ML-r²SCAN gives V and Ga on each other's sites in Cu3Ga2VO6 [C2/m] (charge: 0) an energy to exchange two nearby atoms of 0.31 eV.
ML-r²SCAN predicts that the N–S antisite pair in monoclinic nickel thiocyanate [C2/c, monoclinic] (charge: 0) has an energy to exchange two nearby atoms of 1.45 eV.